Estimates for ideal, clean interfaces

When a film of MgAu(111) on SrPd<sub>5</sub>(0001) is calculated with ML-r2SCAN+rVV10, the ideal work of separation (W<sub>sep</sub>) is 3.09 J/m².
When a film of ZrTe(11-20) on TiIr<sub>3</sub>(110) is calculated with ML-r2SCAN+rVV10, the ideal work of separation (W<sub>sep</sub>) is 3.47 J/m².
When GaF3(10-14) on Ag2BaSnSe4(001) is calculated with ML-r2SCAN+rVV10, the ideal work of separation (W<sub>sep</sub>) is 0.96 J/m².
When a film of Ti<sub>2</sub>GaC(0001) on AlGaN<sub>2</sub>(100) [wurtzite (11-20)] is calculated with ML-r2SCAN+rVV10 (remark: this method failed a lab check: work of separation), the ideal work of separation (W<sub>sep</sub>) is 3.65 J/m².
When a film of Hf<sub>3</sub>Ge<sub>2</sub>(110) on Ag(110) is calculated with ML-r2SCAN+rVV10, the ideal work of separation (W<sub>sep</sub>) is 2.71 J/m².
We ran ML-r2SCAN+rVV10 on a film of Sr(10-10) on SrMg<sub>2</sub>Bi<sub>2</sub>(10-11) (remark: this method failed a lab check: work of separation) and found that its ideal work of separation (W<sub>sep</sub>) is 0.71 J/m².
We ran ML-r2SCAN+rVV10 on a film of BaNb<sub>4</sub>O<sub>6</sub>(001) on KH(110) (remark: this method failed a lab check: work of separation) and found that its ideal work of separation (W<sub>sep</sub>) is 1.65 J/m².
We ran ML-r2SCAN+rVV10 on a film of NdCd(100) on Ru<sub>2</sub>Si(100) and found that its ideal work of separation (W<sub>sep</sub>) is 4.6 J/m².
We ran ML-r2SCAN+rVV10 on a film of Rh(110) on BP(100) (remark: this method failed a lab check: work of separation) and found that its ideal work of separation (W<sub>sep</sub>) is 5.04 J/m².
We ran ML-r2SCAN+rVV10 on a film of NdS(100) on CuAlTe<sub>2</sub>(001) (remark: this method failed a lab check: work of separation) and found that its ideal work of separation (W<sub>sep</sub>) is 0.85 J/m².
When a film of Ag(100) on cubic CuI(100) is calculated with ML-r2SCAN+rVV10 (remark: this method failed a lab check: work of separation), the ideal work of separation (W<sub>sep</sub>) is 0.84 J/m².
When a film of Cu<sub>3</sub>Au(111) on Co<sub>2</sub>FeAl(111) is calculated with ML-r2SCAN+rVV10, the ideal work of separation (W<sub>sep</sub>) is 3.15 J/m².